Machine-learning estimates.

## KMgF3 in Pm-3m, Ti on Mg's site
ML-HSE results
remark: further charges may be stable
trap level Et − Ev (+/0): 6.2 eV

## RuMo2Se4 in P-1, Cl on Se's site
ML-r2SCAN with HSE06 band edges results
remark: further charges may be stable
trap level Et − Ev (+/0): 0.9 eV

## Ba2Al2Zn2Ga5As11 in P-1, No. 2, Cd at the Ba position (CdBa)
ML-r2SCAN with HSE06 band edges results
remark: further charges may be stable
trap level Et − Ev (+/0): 0.0 eV

## AgGa5Se8 in P1, No. 1, native Ag interstitial (Ag_i)
ML-HSE results
remark: further charges may be stable
trap level Et − Ev (+/0): 1.6 eV

## WO2Br2 in Pmc21, No. 26, native Br interstitial (Br_i)
ML-DD-RSH-CAM results
remark: further charges may be stable
trap level Et − Ev (+/0): 2.4 eV

## SnTe in Pnma, No. 62, Ba at the Sn position (BaSn)
ML-r2SCAN+rVV10 with HSE06 band edges results
remark: further charges may be stable
trap level Et − Ev (+/0): 0.0 eV

## MgCuP in Pnma, No. 62, N at the P position (NP)
ML-HSE results
remark: further charges may be stable
trap level Et − Ev (+/0): 0.0 eV

## In2MoO4(TeO3)2 in P21/c, interstitial H
ML-HSE results
remark: further charges may be stable
trap level Et − Ev (+/0): 2.8 eV